Machine-learning estimates, not calculations

diamond cubic Si, As on Si's site next to Ge on Si's site by ML-predicted HSE06 → binding energy (positive if they attract) (between neutral defects) -0.01 eV